Surrogate-model predictions

Si, complex of the Mn interstitial and the vanadium interstitial by ML-predicted hybrid DFT (HSE06) (remark: shallow levels aren't counted) -> (+1/0) level relative to the valence band maximum 0.79 eV